Estimated by a model fitted to DFT

Compound, Space group, System, Theory, Remark, Result
HfO2, "Pca21, orthorhombic", "diffusion of the Te_O-v_O complex, polar orthorhombic, neutral", estimated hybrid DFT (HSE06), -, migration barrier 3.23 eV
ZnSe, F-43m, "Ru migration by the interstitial mechanism, zinc-blende, charge +2", ML-estimated DFT (r2SCAN), -, migration barrier 1.15 eV
Al2O3, "R-3c, rhombohedral", "Cr_i diffusion, corundum, neutral", ML-predicted hybrid DFT (HSE06), -, migration barrier 3.06 eV
ZB GaAs, -, vanadium at an interstitial site adjacent to hydrogen at an interstitial site, surrogate hybrid DFT (HSE06), shallow levels aren't counted, transition level above valence band (+1/0) 0.59 eV
Si2N2O, "Cmc21, orthorhombic", substitutional gallium impurity at the silicon site adjacent to a substitutional aluminum impurity at the silicon site (Ga_Si–Al_Si), ML-hybrid DFT (HSE06), -, binding energy (positive if they attract) (Fermi level at mid-gap) -0.84 eV
α-quartz SiO2, -, substitutional tin impurity at the silicon site adjacent to a substitutional copper impurity at the silicon site (Sn_Si–Cu_Si), ML-hybrid DFT (HSE06), shallow levels aren't counted, transition level above valence band (-2/-3) 4.94 eV
4H-SiC, P63mc, Pd on Si's site next to a vacancy of Si, estimated hybrid DFT (HSE06), shallow levels aren't counted, transition level above valence band (0/-1) 1.22 eV
baddeleyite (ZrO2), -, substitutional lanthanum impurity at the zirconium site adjacent to a substitutional beryllium impurity at the zirconium site (La_Zr–Be_Zr), ML-hybrid DFT (HSE06), -, binding energy (positive if they attract) (Fermi level at mid-gap) 0.28 eV
cubic In2O3, -, substitutional fluorine impurity at the oxygen site adjacent to a substitutional calcium impurity at the indium site (F_O–Ca_In), surrogate hybrid DFT (HSE06), -, binding energy (positive if they attract) (Ca_In(-1) + F_O(+1) → Ca_In–F_O(0)) 0.73 eV
hafnon (HfSiO4), -, substitutional copper impurity at the silicon site adjacent to a substitutional boron impurity at the hafnium site (Cu_Si–B_Hf), ML-hybrid DFT (HSE06), -, binding energy (positive if they attract) (B_Hf(+1) + Cu_Si(+1) → B_Hf–Cu_Si(+2)) 1.22 eV
diamond-cubic Ge, "Fd-3m, cubic", lithium at an interstitial site adjacent to substitutional bismuth (Li_i–Bi_Ge), ML-hybrid DFT (HSE06), -, binding energy (positive if they attract) (Bi_Ge(+1) + Li_i(+1) + 2 e⁻ → Bi_Ge–Li_i(0)) 0.06 eV
beta-Ga2O3, -, substitutional sulfur impurity at the oxygen site adjacent to a substitutional phosphorus impurity at the gallium site (S_O–P_Ga), ML-estimated hybrid DFT (HSE06), shallow levels aren't counted, transition level below conduction band (+4/+2) 3.15 eV
rhombohedral LaAlO3, R-3c, Y on Al's site next to a vacancy of Al, ML-estimated hybrid DFT (HSE06), shallow levels aren't counted, transition level above valence band (+1/0) 0.74 eV
beta-Si3N4, P63/m, interstitial Be next to interstitial Cr, ML-hybrid DFT (HSE06), -, binding energy (positive if they attract) (between neutral defects) 1.49 eV
diamond cubic Si, "Fd-3m, cubic", chromium at an interstitial site adjacent to substitutional bismuth (Cr_i–Bi_Si), ML-predicted hybrid DFT (HSE06), -, binding energy (positive if they attract) (Bi_Si(0) + Cr_i(+1) → Bi_Si–Cr_i(+1)) 0.26 eV
wurtzite GaN, "P63mc, hexagonal", substitutional tungsten impurity at the gallium site adjacent to a substitutional carbon impurity at the gallium site (W_Ga–C_Ga), estimated hybrid DFT (HSE06), -, binding energy (positive if they attract) (C_Ga(+1) + W_Ga(+3) → C_Ga–W_Ga(+4)) -0.31 eV
zinc-blende AlAs, F-43m, Ge on Al's site next to a vacancy of Al, ML-estimated hybrid DFT (HSE06), shallow levels aren't counted, transition level above valence band (+1/0) 0.34 eV
CuAu-I ordered InGaAs2, P-4m2, "Li on In's site next to a vacancy of In, an ordered alloy", ML-estimated hybrid DFT (HSE06), -, binding energy (positive if they attract) (between neutral defects) 0.93 eV
zinc-blende InP, "F-43m, cubic", substitutional gallium impurity at the indium site adjacent to a substitutional arsenic impurity at the phosphorus site (Ga_In–As_P), ML-hybrid DFT (HSE06), -, binding energy (positive if they attract) (Fermi level at the conduction band's bottom) 0.06 eV
GaSb, "F-43m, cubic", "Ar_i diffusion, zinc-blende, neutral", ML-predicted DFT (r2SCAN), -, migration barrier 0.97 eV
HfZrO4, "Pc, monoclinic", "zirconium vacancy defect adjacent to a substitutional lanthanum impurity at the hafnium site (v_Zr–La_Hf), ordered alloy structure", surrogate hybrid DFT (HSE06), shallow levels aren't counted, transition level above valence band (-2/-3) 1.91 eV
hexagonal La2O3, "P-3m1, trigonal", lanthanum vacancy defect adjacent to a substitutional tellurium impurity at the oxygen site (v_La–Te_O), ML-estimated hybrid DFT (HSE06), -, binding energy (positive if they attract) (Te_O(+2) + v_La(-3) → Te_O–v_La(-1)) 3.19 eV
cubic diamond (C), -, copper at an interstitial site adjacent to substitutional aluminum (Cu_i–Al_C), ML-estimated hybrid DFT (HSE06), shallow levels aren't counted, transition level above valence band (-1/-2) 5.09 eV
C-type Y2O3, -, lutetium-for-yttrium substitution next to a manganese-for-yttrium substitution, ML-estimated hybrid DFT (HSE06), -, binding energy (positive if they attract) (between neutral defects) 0.16 eV